Formula, Symmetry, Theory, Resistivity times mean free path along worst axis [×10⁻¹⁶ Ω m²]
Al₆LuB₆, P6/mmm, ML-r2SCAN, 28.7
lanthanum disilicide, P6/mmm, ML-r2SCAN, 15.0